Estimates, from a fitted model

# ML-estimated lattice constant c [Å]; ML-estimated thermal conductivity [W/(cm K)]
B2Ir5Sc2Zn [No. 127] is 2.934 0.265
LiCo0.9Ni0.1O2 [No. 166] is 16.58 0.074
Tb0.98Ho0.02 [No. 194] is 7.69 0.075
Sr3TmFe7 [No. 167] is 14.80 0.0468
TlV3S2O12 [No. 173] is 9.62 0.0182
Hf2TlN [No. 194] is 14.56 0.198
C2CsO [No. 131] is 9.20 0.0226
KMnAu3C6N6 [No. 149] is 8.41 0.0191
Cs2PbBr2Cl2O6 [No. 141] is 13.61 0.0056
Ba3Sc2O8 [R-3m] is 18.95 0.0204
Mg2.99Y0.01Fe1.2Rh0.8 [No. 164] is 7.22 0.126
LaTbMn7 [No. 194] is 7.49 0.0293
K2CuBr4H4O2 [No. 136] is 7.96 0.0097
TaFe1.27As0.73 [P63/mmc] is 6.02 0.059
AuGaO2 [P63/mmc] is 14.66 0.098
Cs4P2Pd7 [No. 166] is 16.18 0.080
Nd2Mn2Mg [No. 127] is 5.07 0.0223
SrGa2Si2 [No. 139] is 8.42 0.059
SmHgGe [No. 189] is 4.400 0.0311
NdGaMgO4 [R-3m] is 17.80 0.0444
SrMg2Pt4 [I4/mmm] is 7.32 0.380
Nd2CdSe2 [No. 127] is 6.25 0.099
La3YbNiS7 [P63] is 7.69 0.0111
Sr2CuAg2(SeO)2 [I4/mmm] is 18.34 0.0115